Please note that all values here are machine-learned estimates of the indicated method's results, not actual calculations or measurements. Some random noise has been added.

In the ML-estimated DFT-HSE06 description of Na on the Ge site next to S at an interstitial site in zinc-blende Si₀.₅Ge₀.₅ (an ordered alloy), the E_bind (energy cost of separating the pair) for neutral pair from neutral constituents is 3.0 eV.
The ML-estimated DFT-r2SCAN result for the work of separation (relaxed separated slabs minus the joined interface, per unit area, with the impurity on its preferred side) of the Ni(111)/NiGe(210) stack with 5.0 atoms of B per square nanometre between the layers (remark: not checked against measurements) is 2.82 J/m^2.
We consider an interface holding Cl at a coverage of 0.50 ML between Ru(0001) and Ta2C(01-12) (remark: not checked against measurements), for which the ML-estimated DFT-r2SCAN interfacial work of separation (both surfaces relaxed, impurity retained by the one that binds it more strongly) is about 0.5 J/m^2.
Turning to the Ta(110)/baddeleyite-type HfO2(-111) interface after the addition of 9.2 atoms of C per square nanometre (remark: this method failed a lab check: a work of adhesion's change between two substrates), the ML-estimated r²SCAN+rVV10 relaxed film-substrate work of separation amounts to about 1.5 J/m^2.
